Estimates for ideal, clean interfaces

With ML-estimated r2SCAN+rVV10, we obtain for I4/mcm Cr5B3(001) on R-3 CaSnO3(10-14) (remark: this method failed a lab check: work of separation) an interfacial work of separation of 2.7 J/m^2.
Calculations on a film of rhombohedral LiPb(10-11) on cubic AlP(110) with ML-estimated r2SCAN+rVV10 (remark: this method failed a lab check: work of separation) yield an interfacial work of separation of 0.94 J/m^2.
Calculations on a film of hexagonal NbAu2(11-20) on CaCu5-type YCo5(0001) with ML-estimated r2SCAN+rVV10 yield an interfacial work of separation of 4.25 J/m^2.
With ML-estimated r2SCAN+rVV10, we obtain for a film of tetragonal TaP(001) on monoclinic Ni3Sn4(100) an interfacial work of separation of 4.25 J/m^2.
With ML-estimated r2SCAN+rVV10, we obtain for Pnma LaAsTe(001) on P3121 Se(10-10) an interfacial work of separation of 0.6 J/m^2.
With ML-estimated r2SCAN+rVV10, we obtain for a film of cubic Ca(111) on rhombohedral RbHoO2(10-14) (remark: this method failed a lab check: work of separation) an interfacial work of separation of 1.01 J/m^2.
Calculations on a film of cubic Bi2Sn2O7(110) on tetragonal CuGaS2(110) with ML-estimated r2SCAN+rVV10 yield an interfacial work of separation of 0.71 J/m^2.
Calculations on a film of delafossite PtCoO2(0001) on cubic VH2(111) with ML-estimated r2SCAN+rVV10 yield an interfacial work of separation of 4.5 J/m^2.